Within ML-r2SCAN meta-GGA, the Ba-Mg-Zn compound Ba2Mg2Zn15 (R-3m, No. 166) is found to have a plasma energy ħω_p of 4.01 eV.
glassy Te0.46Ti0.43Pb0.11O1.89 was studied in ML-r2SCAN with HSE06's shift (remark: a learned potential made the glass; this method failed a lab check), where its estimated Tauc gap equals 3.63 eV.
Within ML-r2SCAN+rVV10, monolayer arsenene on Mg(0001) is found to have an unrelaxed work of separation W_sep of 0.47 J m-2.
YRh2Ge2 (P4/nmm) was studied in ML-r2SCAN meta-GGA, where its plasma energy ħω_p equals 4.10 eV.